Estimates, from a fitted model

For each compound: ML-estimated bulk modulus [gigapascals]; ML-estimated Debye temperature [kelvins]; ML-estimated Young's modulus [GPa]; ML-estimated highest optical phonon frequency [cm^-1]; ML-estimated formation enthalpy [eV/atom]
CoBN2 | 250 737 326 1250 -0.38
La2Ti2S7 | 70 318 86 393 -1.94
TaC0.9212N0.0588 | 350 582 508 661 -0.74
TiGa0.4Si1.6 | 140 629 249 439 -0.58
Fe2P4O13 | 57 508 106 1278 -2.26
La2PrBO6 | 130 390 136 1067 -3.58
LaMn0.9Ga0.1O3 | 140 428 162 635 -2.97
NaFe0.42Cu0.58As | 42 249 55 269 -0.37